Predictions of a model fitted to DFT (not calculations).

trigonal CsPbLaCl6 in P-31c, trigonal by ML-r2SCAN shifted to the HSE06 gap with spin–orbit coupling -> long-wavelength birefringence 0.041
orthorhombic CdAlF5 in P212121, orthorhombic by ML-r2SCAN shifted to the HSE06 gap -> long-wavelength birefringence 0.0063